Neural-network predictions for materials that may not exist.

With ML-r²SCAN, we obtain for PrFe2GeC [Pmmm] a plasma frequency ωp of 1.77 eV.
With ML-r²SCAN, we obtain for In₄Zn₃ [P6/mmm] a plasma frequency ωp of 8.43 eV.